Surrogate-model predictions

At the surrogate r2SCAN+rVV10 level, a cubic GaAs(111)B/rhombohedral TlErS₂(0001) stack shows a work of separation of 0.38 J/m².
At the surrogate r2SCAN+rVV10 level, a tetragonal W₂B(001)/tetragonal TiAl₃(001) stack shows a work of separation of 5.56 J/m².
At the surrogate r2SCAN+rVV10 level, a hexagonal HfB₂(0001)/orthorhombic perovskite YScO₃(110) stack (remark: this method failed a lab check: work of separation) shows a work of separation of 2.42 J/m².
At the surrogate r2SCAN+rVV10 level, Fm-3m LaSe(100) on Cmcm Pd3Te2(010) shows a work of separation of 1.65 J/m².
According to surrogate r2SCAN+rVV10, P-6m2 NbN(10-12) on Fm-3m PbS(100) (remark: this method failed a lab check: work of separation) has a work of separation of 2.77 J/m².
At the surrogate r2SCAN+rVV10 level, a tetragonal CoPt(001)/cubic Cs₂PbCl₆(111) stack (remark: this method failed a lab check: work of separation) shows a work of separation of 1.95 J/m².
At the surrogate r2SCAN+rVV10 level, a hexagonal Ru₇B₃(101̄0)/tetragonal CdAs₂(110) stack (remark: this method failed a lab check: work of separation) shows a work of separation of 2.18 J/m².
According to surrogate r2SCAN+rVV10, a NaCl-type KH(100)/antifluorite K₂Te(110) stack has a work of separation of 0.26 J/m².
According to surrogate r2SCAN+rVV10, a W(110) coating on B-terminated rhenium diboride-structured ReB₂(0001) (remark: this method has passed no lab check, and failed one on pairs that react) has a work of separation of 4.92 J/m².
At the surrogate r2SCAN+rVV10 level, a cubic InSb(110)/rhombohedral GaBO₃(101̄1) stack shows a work of separation of 0.44 J/m².
At the surrogate r2SCAN+rVV10 level, a CrB-type TaB(111)/orthorhombic YGe(111) stack shows a work of separation of 3.37 J/m².
At the surrogate r2SCAN+rVV10 level, a Zn(0001) coating on Si-terminated A15-structured V₃Si(111) (remark: this method has passed no lab check, and failed one on pairs that react) shows a work of separation of 2.46 J/m².
At the surrogate r2SCAN+rVV10 level, a hexagonal Na₃P(0001)/ε-GaSe(0001) stack shows a work of separation of 0.31 J/m².
According to surrogate r2SCAN+rVV10, Fd-3m Pd13Te3(111) on P63/mmc ZrNi3(0001) has a work of separation of 3.62 J/m².
According to surrogate r2SCAN+rVV10, a CrSi2-type NbGe₂(101̄0)/orthorhombic Ag₃AsS₄(010) stack (remark: this method failed a lab check: work of separation) has a work of separation of 1.57 J/m².
At the surrogate r2SCAN+rVV10 level, Cmc21 MoP2(010) on Pm-3m CsPbF3(100) (remark: this method failed a lab check: work of separation) shows a work of separation of 0.44 J/m².